Estimates from a network trained on simulations for known or invented materials.

With ML-r2SCAN meta-GGA, we obtain for Bi/Ga site exchange in tetragonal Ga$_{21}$Bi$_{8}$ (#88) (charge: 0) a ΔE for site exchange of a nearby atom pair of 0.26 eV.